Estimates, from a fitted model

# ML-estimated bulk modulus [GPa]; ML-estimated highest Raman-active frequency [cm⁻¹]; ML-estimated fusion temperature [K]
P2_1/c HAuO2 is 52 1917 700
H4O5Tc2 is 49.8 2562 840
B6Re is 277 1028 2300
ScClO is 42.5 604 1800
Mn0.98Fe0.201Co1.809O4 is 178 679 1700
Ce2NbSb is 64 176 1800
Mg3ZrAs6F40 is 16.5 799 470
TiSnIr2 is 220 214 2100